# Predictions of a model fitted to DFT for real and hypothetical materials (not calculations)

At the ML-r²SCAN level, RbNbO3 (space group No. 13) shows a valence-band hole effective mass of 6.0 m_e.

According to ML-r2SCAN+U, MgSn2V3(PO4)6 (space group P1) has a valence-band hole effective mass of 18.1 m_e.

At the ML-r²SCAN level, Cs3Ca3AlP4 (space group No. 186) shows a valence-band hole effective mass of 1.51 m_e.

At the ML-r2SCAN+U level, Li2CuNiO4 (space group No. 15) shows a valence-band hole effective mass of 2.78 m_e.